Formula, Symmetry, Method, Static k value
trigonal MnAl2Sb2Te, "P3m1, no. 156", ML-r²SCAN and r²SCAN+rVV10, 11.1
monoclinic ErAgCr2O8, "C2/m, no. 12", ML-r2SCAN, 11.1
Fe2(SeO4)(TeO3), P21, ML-r2SCAN, 11.5
HoCuW8O17, R-3, ML-r2SCAN, 18.9
monoclinic KH2PO3S, "Cm, no. 8", ML-r2SCAN, 5.85
monoclinic SnP2O6, "C2/m, no. 12", ML-r²SCAN+U and HSE06, 16.0
monoclinic Sr2AuSb, "P2_1/c, no. 14", ML-r²SCAN and r²SCAN+rVV10, 21.0
orthorhombic BaSn2O3, "Cmcm, no. 63", ML-r2SCAN, 16.1
monoclinic Pb3Hf2TiO9, "P2_1/c, no. 14", ML-r2SCAN, 91
tetragonal CrZrTaO6, "P4_2nm, no. 102", "ML-r²SCAN+U, with HSE06's ε∞", 26.5
SrCaLaBiO6, P-4n2, ML-r²SCAN and HSE06, 19.6
cubic FrSr2IO6, "Im-3m, no. 229", ML-r²SCANh, 12.6